Estimates, from a fitted model

For each compound: ML-estimated Debye temperature θ_D [K]; ML-estimated shear modulus [gigapascals]
TaSe1.7S0.3 201 28.5
Sm2Si3Ag2 352 59
Pr5InNi2Pt14 241 60
Gd0.25Y3.75PdSc 212 22.4
Sr5In4Bi5 147 18.2
CeRh2Ta 189 34.7
Mo6Pd6C 381 98
MgSiAg 356 41.6
Tb2CrPt5Si2 262 67
Ce0.89Y0.11 136 13.3
TaSe0.76Te1.24 162 23.5
Ta2V3.5Si0.5 360 83
Tb5Ir2Ga4 256 44.3
Sr2Ni2CuAs2O2 268 43.2
NiS1.36Se0.64 354 48.7
Sr3Si8 412 38.4